Surrogate-model predictions

diamond cubic Si (Fd-3m), single Cl atom replacing Si directly beside S occupying one Si site / surrogate HSE06 (remark: shallow levels aren't counted) / CBM-referenced depth of ε(+1/0) 0.16 eV